Machine-learning estimates for known or invented materials (not first-principles results):

P63/mmc C(0001) on Cmc21 SrBi2Ta2O9(100)
functional: ML-r²SCAN+rVV10
remark: this method failed a lab check
work of separation W_sep: 0.3 J/m²